Estimated by a model fitted to DFT

wurtzite AlN, diffusion of interstitial antimony, charge state +1 | ML-estimated r²SCAN | migration barrier: 1.19 eV